Approximate values: calculated results with some random noise added.

For a complex of zirconium-site silicon and zirconium-site titanium (Si_Zr–Ti_Zr) in monoclinic ZrO2, we find the approximate HSE06 hybrid DFT (+/0) CTL above the VBM to be 0.8 eV.
The table lists the approximate r2SCAN meta-GGA (2+/0) CTL above the VBM for a complex of oxygen-site sulfur and a native oxygen interstitial (S_O–O_i) in monoclinic HfO2 (P2_1/c) (remark: S_O–O_i(+2) has rearranged away from the named sites; S_O–O_i(0) has rearranged away from the named sites) as about 1.9 eV.
In this work, the (+/0) CTL above the VBM for a complex of silicon-site vanadium and a native carbon interstitial in 4H-SiC at the approximate r2SCAN meta-GGA level is about 0.65 eV.
Property: (5+/4+) CTL above the VBM; system: C on O's site next to Zr on Al's site in alpha-Al2O3 (R-3c) (remark: C_O–Zr_Al(+5) may not be converged; C_O–Zr_Al(+4) may not be converged; the host may rearrange around C_O–Zr_Al(+4); the host may rearrange around C_O–Zr_Al(+5)); approximate HSE06 hybrid DFT value: 1.2 eV.
Approximate PBE0 predicts the (+/0) CTL above the VBM for F on O's site next to a vacancy of Ga in beta-Ga2O3 (C2/m) to be 1.2 eV.
Evaluating the (2+/+) CTL above the VBM for N on O's site next to Si on Al's site in θ-Al2O3 (C2/m) with approximate PBE0 gives about 0.65 eV.
Based on approximate HSE06 hybrid DFT, the (+/0) CTL above the VBM for Fe on Ga's site next to O on N's site in wurtzite GaN (P63mc) is estimated at 1.53 eV.
Within the approximate r2SCAN meta-GGA approximation, the (5+/4+) CTL above the VBM for a complex of zirconium-site lanthanum and oxygen-site nitrogen (La_Zr–N_O) in monoclinic ZrO2 (P2_1/c) (remark: the host may rearrange around La_Zr–N_O(+5); La_Zr–N_O(+5) may not be converged; the host may rearrange around La_Zr–N_O(+4)) takes the value about -0.55 eV.
Estimated (2+/0) CTL above the VBM for oxygen-site sulfur (S_O) in bixbyite In2O3 (Ia-3) (approximate PBE0): about 2.07 eV.
For the (0/-) CTL above the VBM of a complex of gallium-site calcium and gallium-site magnesium (Ca_Ga–Mg_Ga) in wurtzite GaN (P6_3mc), approximate HSE06 hybrid DFT yields 0.34 eV.
Entry for a complex of silicon-site aluminum and silicon-site tin (Al_Si–Sn_Si) in alpha-quartz SiO2 (P3_221) (remark: some electrons of Al_Si–Sn_Si(-2) may be the host's own): approximate r2SCAN meta-GGA (-/2-) CTL above the VBM = about 6.5 eV.
Result for a complex of hafnium-site lanthanum and hafnium-site silicon (La_Hf–Si_Hf) in monoclinic ordered Hf0.5Zr0.5O2 (Pc, ordered alloy phase) (remark: the host may rearrange around La_Hf–Si_Hf(+1)), approximate HSE06 hybrid DFT level, (+/0) CTL above the VBM: about 0.4 eV.
What does approximate HSE06 hybrid DFT give for the (-/2-) CTL above the VBM of O on C's site next to O on C's site in C (Fd-3m)? about 5.00 eV.
In approximate HSE06 hybrid DFT, the (0/-) CTL above the VBM associated with Sr on Hf's site next to W on Hf's site in HfZrO4 (Pc, an ordered alloy) is about 3.7 eV.
Next is a complex of hafnium-site aluminum and oxygen-site sulfur (Al_Hf–S_O) in monoclinic HfO2 (remark: Al_Hf–S_O(+7) has rearranged away from the named sites; the host may rearrange around Al_Hf–S_O(+7); Al_Hf–S_O(+7) may not be converged; the host may rearrange around Al_Hf–S_O(+5); Al_Hf–S_O(+5) may not be converged; a level of Al_Hf–S_O may be missing), where approximate PBE0 puts the (7+/5+) CTL above the VBM at 1.37 eV.
The approximate PBE0 number for the (0/-) CTL above the VBM of a complex of aluminum-site lithium and aluminum-site silicon (Li_Al–Si_Al) in wurtzite AlN (P6_3mc) is 1.41 eV.
